These calculated values have been blurred a little, so none is exact.

Note that the approximate HSE06 double acceptor level (-/2-) below Ec for the O vacancy adjacent to Ti at the Hf position in zircon-type HfSiO₄ is about 1.1 eV.
[approximate r2SCAN] The energy of vacancy formation for migration of the Mn_Mo–V_Mo pair in bcc Mo (Im-3m, No. 229) is 3.41 eV.
Next is crystalline Hf3Lu on amorphous ZrO2 with 2 O/nm² between them (remark: a learned potential made the glass; doubtful), where approximate r2SCAN with HSE06 band edges puts the EF − Ev at the interface at 4.50 eV.
Within the approximate r2SCAN with HSE06 band edges approximation, the EF − Ev at the interface for TiAl on GaN(0001) (remark: this method failed its lab check) takes the value 2.91 eV.
For the electron barrier from InAs₀.₉₃₇₅P₀.₀₆₂₅ into In₀.₇₅Al₀.₂₅P of InAs₀.₉₃₇₅P₀.₀₆₂₅/In₀.₇₅Al₀.₂₅P, (001) orientation, at the in-plane lattice constant of InAs₀.₁₈₇₅P₀.₈₁₂₅, approximate HSE06+SOC yields 0.85 eV.
Here the transition level (7+/6+) above Ev for the O vacancy adjacent to N at the O position in monoclinic HfO₂ (P2₁/c, No. 14) (remark: the host may rearrange around N_O–v_O(+7); N_O–v_O(+7) may not be converged; N_O–v_O(+6) may not be converged) is given by approximate HSE06 as 0.29 eV.
With approximate HSE06, the transition level (0/2-) above Ev for a vacancy of La next to interstitial H in hexagonal La2O3 (P-3m1) (remark: the host may rearrange around v_La–H_i(0)) is 1.20 eV.
[approximate r2SCAN+rVV10] The work of separation (WoS) for TiC(100) deposited on ZrB₂(10-11) is 2.92 J m-2.
Approximate HSE06 | Zn at the Al position adjacent to N at the O position in sapphire (Al₂O₃) (remark: N_O–Zn_Al(+4) may not be converged) | complex binding energy (positive if bound) for N_O (q = +3) + Zn_Al (q = +1) -> (N_O–Zn_Al) (q = +4) | about 1.3 eV
For reference, the approximate r2SCAN ΔE (interstitial in GaAs interior minus main interface site) for the fluorine interstitial at the interface between AlAs and the GaAs(001) substrate (1.56 × 10¹⁴ atoms per square centimeter) is 0.79 eV.
In this work, the Ec − EF at the interface for CrB₄(101) on top of PrScO₃(101) (remark: this method failed a lab check: a barrier's change between two metals on one substrate; 4f levels left out) at the approximate r2SCAN+rVV10 with HSE06 band edges level is about 2.82 eV.
Going by approximate PBE0, the transition level (4+/3+) above Ev for Nb at the Hf position adjacent to C at the O position in baddeleyite-type HfO₂ should be 1.98 eV.
For the EF − Ev at the interface for a BiW electrode on a-HfO₂ (remark: a learned potential made the glass; doubtful), the approximate r2SCAN with HSE06 band edges value is 3.94 eV.
